Estimates from a network trained on simulations:

According to ML-r²SCAN, trigonal Pd2Sn4Tm2K [#164] has an absorptive part of the interband relative permittivity at 0.5 eV of 32.2.
At the ML-r²SCAN level, cubic RuCuMn2 [#216] shows an absorptive part of the interband relative permittivity at 0.5 eV of 58.
At the ML-r²SCAN level, tetragonal PtNa [#141] shows an absorptive part of the interband relative permittivity at 0.5 eV of 14.1.
According to ML-r²SCAN, cubic Pt3InZnAl5Mg2 [#216] has an absorptive part of the interband relative permittivity at 0.5 eV of 79.
According to ML-r²SCAN, hexagonal Zn3Ga2Zr [#191] has an absorptive part of the interband relative permittivity at 0.5 eV of 46.
According to ML-r²SCAN, monoclinic Zn2Al2Zr3 [#12] has an absorptive part of the interband relative permittivity at 0.5 eV of 57.
At the ML-r²SCAN level, monoclinic Au2AgGa16Al3 [#12] shows an absorptive part of the interband relative permittivity at 0.5 eV of 174.
At the ML-r²SCAN level, Cu6NbO8 [Imm2] shows an absorptive part of the interband relative permittivity at 0.5 eV of 3.83.
At the ML-r²SCAN level, Sc2AgAu2 [P4/mbm] shows an absorptive part of the interband relative permittivity at 0.5 eV of 79.
According to ML-r²SCAN, Ca2NiRhGa2 [Cm] has an absorptive part of the interband relative permittivity at 0.5 eV of 65.
At the ML-r²SCAN level, tetragonal RuSrSb2 [#129] shows an absorptive part of the interband relative permittivity at 0.5 eV of 18.4.
According to ML-r²SCAN, orthorhombic PtYSr [#62] has an absorptive part of the interband relative permittivity at 0.5 eV of 49.
At the ML-r²SCAN level, hexagonal Ga4CuMg [#187] shows an absorptive part of the interband relative permittivity at 0.5 eV of 130.
According to ML-r²SCAN, triclinic CaYSi4Pd3Ru2 [#2] has an absorptive part of the interband relative permittivity at 0.5 eV of 42.9.
According to ML-r²SCAN, trigonal Pd7CuZn [#164] has an absorptive part of the interband relative permittivity at 0.5 eV of 79.
According to ML-r²SCAN, orthorhombic Pt2LaSr2 [#71] has an absorptive part of the interband relative permittivity at 0.5 eV of 44.7.
At the ML-r²SCAN level, orthorhombic Au3Ni4 [#71] shows an absorptive part of the interband relative permittivity at 0.5 eV of 87.
According to ML-r²SCAN, tetragonal GaRhCaGe2 [#119] has an absorptive part of the interband relative permittivity at 0.5 eV of 36.8.
According to ML-r²SCAN, AgRh2In2 [C2/m] has an absorptive part of the interband relative permittivity at 0.5 eV of 43.4.
According to ML-r²SCAN, cubic Pb4BaF12 [#229] has an absorptive part of the interband relative permittivity at 0.5 eV of 2.15.
At the ML-r²SCAN level, orthorhombic Ti2BN [#63] shows an absorptive part of the interband relative permittivity at 0.5 eV of 46.
At the ML-r²SCAN level, HfPdSe4 [P6/mmm] shows an absorptive part of the interband relative permittivity at 0.5 eV of 9.1.
At the ML-r²SCAN level, cubic Cr2PdS4 [#227] shows an absorptive part of the interband relative permittivity at 0.5 eV of 36.0.
At the ML-r²SCAN level, cubic CdRh2Zr [#225] shows an absorptive part of the interband relative permittivity at 0.5 eV of 69.
At the ML-r²SCAN level, monoclinic Sn2Ag3La2 [#12] shows an absorptive part of the interband relative permittivity at 0.5 eV of 38.7.
At the ML-r2SCAN+rVV10 level, orthorhombic Bi3MnCa [#31] shows an absorptive part of the interband relative permittivity at 0.5 eV of 50.
At the ML-r²SCAN level, W2ReC3 [P63/mmc] shows an absorptive part of the interband relative permittivity at 0.5 eV of 17.9.
According to ML-r²SCAN, tetragonal Ir3Au4CuBa2 [#115] has an absorptive part of the interband relative permittivity at 0.5 eV of 38.7.
At the ML-r²SCAN level, Zn3Pb2Si [Cmcm] shows an absorptive part of the interband relative permittivity at 0.5 eV of 86.
At the ML-r²SCAN level, Li3CdTl2 [P4/mmm] shows an absorptive part of the interband relative permittivity at 0.5 eV of 66.
According to ML-r²SCAN, Ni12SnAs5 [Immm] has an absorptive part of the interband relative permittivity at 0.5 eV of 87.
At the ML-r²SCAN level, orthorhombic Sb3Zn2Ga [#65] shows an absorptive part of the interband relative permittivity at 0.5 eV of 27.1.